# Neural-network predictions for known or invented materials (not first-principles results)

Crystal  Symmetry  Case  Method  Remark  Result
Au₂SiS₃  Cc  -  ML-r2SCAN+rVV10  -  shear modulus 12.7 GPa
cubic CsAu (110)/monoclinic CaTiSiO₅ (100) stack  -  -  ML-r2SCAN+rVV10 with HSE06 band edges  -  valence-band offset (CsAu minus CaTiSiO₅) 3.59 eV
monolayer GaS on a Mg (0001) electrode  -  -  ML-r2SCAN+rVV10 with HSE06 band edges  this method failed a lab check  barrier height Φ_Bn 0.44 eV
non-crystalline Fe₀.₆₄Ta₀.₁₄B₀.₁₃C₀.₀₉  -  -  ML-r2SCAN meta-GGA  a learned potential made the glass  per-atom formation energy 0.09 eV atom⁻¹
Al₂GeO₅  Cc  -  ML-HSE06 hybrid DFT  -  ε(0) 9.9
CoScGa₂(102) slab  P4/mmm  -  ML-RPBE  -  DFT (RPBE) adsorption energy for H* -0.52 eV
CsCl-type ZrPt  -  Pt diffusion via vacancies, path: the easiest  ML-r2SCAN on a learned potential's paths  -  migration barrier 0.73 eV
Cd₄Re₂B₉  P-62m  -  ML-r2SCANh  without LO-TO splitting  top zone-centre optical mode 1026 cm⁻¹
Ca₆Ta₃BN₁₀  I-4m2  neutral N vacancy (VN), in the nitrogen-rich limit  ML-r2SCAN+rVV10  -  defect formation enthalpy ΔH_f 2.26 eV
ordered LiTe₀.₇₅S₀.₂₅  P6₃mc  neutral Li vacancy (VLi), in the lithium-rich limit  ML-r2SCAN+rVV10  -  defect formation enthalpy ΔH_f 2.68 eV
Tl₂ScSbS₄  P2/m  -  ML-r2SCAN+rVV10  -  CBM effective mass 0.254 m0
interface between crystalline V₃Ir and a-HfSiO₄  -  -  ML-r2SCAN meta-GGA  a learned potential made the glass  rigid work of separation 2.38 J/m2
VCo₂Rh  P4/mmm  -  ML-r2SCAN meta-GGA  -  E_f -0.17 eV atom⁻¹
Y₂Cu₂Ta₃S(10-3) slab  P2₁/m  -  ML-r2SCAN meta-GGA  -  E_surf 1.53 J/m2
La (001) coating on BeAl₂O₄ (100) (olivine type)  -  -  ML-r2SCAN+rVV10  this method failed a lab check  ideal work of separation (W_sep) 2.04 J/m2
amorphous Si62C38 oxynitride with 26% N  -  -  ML-r2SCAN+rVV10  a learned potential made the glass  Young's modulus (Y) 81 GPa